Rough figures, taken from calculations and perturbed at random

formula; system; theory; remark; result
zinc-blende SiGe; 1NN complex of the O interstitial with one H atom in an interstitial position, an ordered alloy; approximate HSE06; -; ε(+1/-1) referenced to the valence band edge 0.9 eV
zinc-blende GaSb; Te substituting for Sb next to a missing Sb atom; approximate HSE06; "Te_Sb–v_Sb(0) can rearrange into a lower defect; the host may rearrange around Te_Sb–v_Sb(0); Te_Sb–v_Sb can rearrange into a lower defect"; thermodynamic 0/-2 level above the valence band 0.7 eV